SrSc2In2 (space group P4/mbm) / ML-DFT-r2SCAN / ρ(300 K): 80 μΩ cm
Fe2B4TeSO12 (space group Imm2), at 300 kelvin / ML-DFT-r2SCAN / isotopically pure κ_ph: 4.6 W/m·K
ScPd2Au2 (space group P-3m1) / ML-DFT-r2SCAN / ρ(300 K): 10.6 μΩ cm
amorphous Sn59Zn34In7 oxide / ML-r²SCAN+rVV10 (remark: a learned potential made the glass) / elastic modulus (E): 119 GPa
CoPt (space group P4/mmm) / ML-DFT-r2SCAN / plasma frequency: 7.05 eV
Ag2Ga2Se3S (space group C2), (30-1)-oriented surface / ML-r²SCAN+rVV10 / specific surface energy: 0.52 J/m2
Ag(111) (Fm-3m) on Ga2O3(01-12) (R-3c), fit 2 / ML-r²SCAN+rVV10 with HSE06 band edges (remark: this method failed a lab check) / electron barrier height: 1.13 eV
CrIn2Ag7 (space group I-42d) / ML-DFT-r2SCAN / B_0: 93 GPa
Pd3Pb3Sc4 (space group R-3) / ML-r²SCAN+rVV10 / B_0: 95 GPa
monolayer PdSe2 on VN(100) / ML-r²SCAN+rVV10 with HSE06 band edges (remark: this method failed a lab check) / electron barrier height: 0.55 eV
CaPtGa2O5 (space group C2/m), (10-1) surface / ML-DFT-r2SCAN / specific surface energy: 0.96 J/m2
Sc3Pd12Sn (space group P4/mmm) / ML-DFT-r2SCAN / elastic shear modulus: 60 GPa